| Crystal | Space group | Method | Product of resistivity and electron mean free path along the most favourable axis [×10⁻¹⁶ Ω m²] |
|---|---|---|---|
| ScCo$_{2}$Al$_{3}$ | Cmcm, No. 63 | ML-r2SCAN | 13.4 |
| Ge$_{2}$AgGa | Fmmm, No. 69 | ML-r2SCAN | 15.2 |
| V$_{12}$Pt$_{3}$Sn | Pmmm, No. 47 | ML-r2SCAN | 18.8 |
| CuBiSe$_{2}$ | Cm, No. 8 | ML-r2SCAN+rVV10 | 244 |
| CaGdCu$_{9}$Ge | C2/m, No. 12 | ML-r2SCAN | 12.3 |
| SrLa$_{3}$Ga$_{8}$ | P3m1, No. 156 | ML-r2SCAN | 20.4 |
| La$_{2}$Ta$_{25}$Si$_{10}$Te$_{3}$ | I4/mcm, No. 140 | ML-r2SCAN | 19.6 |
| TaNbSi | Fmmm | ML-r2SCAN | 14.3 |
| La$_{5}$Y$_{3}$Te$_{14}$P$_{3}$ | I$\bar{4}$m2, No. 119 | ML-r2SCAN+rVV10 | 20.6 |
| HfSc$_{6}$Ga$_{8}$Si$_{3}$Ag$_{12}$ | P3m1, No. 156 | ML-r2SCAN | 23.7 |
| Y$_{2}$Ni$_{2}$Sn$_{2}$Rh$_{5}$ | Fmmm, No. 69 | ML-r2SCAN | 12.4 |
| TiTa$_{2}$Pt | P4$_{2}$/mmc, No. 131 | ML-r2SCAN | 16.2 |